Surrogate-model predictions

estimated HSE06 gives a complex of Y replacing a Zr atom and Zn on the Si site in zircon, ZrSiO4 a binding energy for Y_Zr(-1) + Zn_Si(-1) → Y_Zr–Zn_Si(-2) of -0.16 eV.

ML-predicted HSE06 gives Ca on B's site next to Sc on B's site in bulk hexagonal BN a binding energy, neutral complex from neutral partners of 1.04 eV.